Estimated by a model fitted to DFT

crystal	theory	remark	result
film of Cu3Au (100) [Pm-3m] on Ra (100) [Im-3m]	surrogate r2SCAN+rVV10	-	interface separation energy 1.57 J m-2
I4/mcm Pt3Ge(112) on P63/mmc RhTe(10-10)	surrogate r2SCAN+rVV10	-	interface separation energy 2.14 J m-2
Pt (001)–Nb-ended Nb2AlC (0001) (211 MAX structure) interface	surrogate r2SCAN+rVV10	this method has passed no lab check, and failed one on pairs that react	work of interfacial separation per unit area 6.68 J m-2
film of ZrN (100) [Fm-3m] on PdCu3 (110) [Pm-3m]	surrogate r2SCAN+rVV10	-	interface separation energy 2.44 J m-2
Pm-3m VRh3(100) on Fm-3m Mg2Ge(111)	surrogate r2SCAN+rVV10	this method failed a lab check: work of separation	interface separation energy 2.65 J m-2
film of Pt2Si (112) [I4/mmm] on Cu2SiSe3 (010) [Cc]	surrogate r2SCAN+rVV10	this method failed a lab check: work of separation	interface separation energy 1.58 J m-2
film of NbN (10-11) [P-6m2] on TiB (101) [Pnma]	surrogate r2SCAN+rVV10	-	interface separation energy 5.71 J m-2
P63/mmc SrCuAs(10-10) on I-4 Cu2ZnGeTe4(001)	surrogate r2SCAN+rVV10	-	interface separation energy 1.35 J m-2
Fd-3m Ge(111) on R-3m TlBiS2(0001)	surrogate r2SCAN+rVV10	-	interface separation energy 0.6 J m-2
film of Bi2O2Te (103) [I4/mmm] on PbI2 (0001) [P6_3mc]	surrogate r2SCAN+rVV10	-	interface separation energy 0.26 J m-2
film of LaRh (001) [Cmcm] on LaCu2 (0001) [P6/mmm]	surrogate r2SCAN+rVV10	-	interface separation energy 2.54 J m-2
film of Ti5Si4 (100) [P4_12_12] on PtSn (10-11) [P6_3/mmc]	surrogate r2SCAN+rVV10	-	interface separation energy 3.3 J m-2